RuAl/ZnSe (001) contact | ML-DFT-r2SCAN | interfacial energy σ 1.04 J/m^2